According to ML-r2SCAN+rVV10, LaAsSe in C2/m has a G of 39.7 GPa.
According to ML-r²SCAN, low-temperature Mn4Al11 has a G of 78 GPa.
At the ML-r²SCAN level, Sc2ZrRu in Immm shows a G of 56 GPa.
At the ML-r2SCAN+U level, K2MoSi3O9 in R3m shows a G of 47.0 GPa.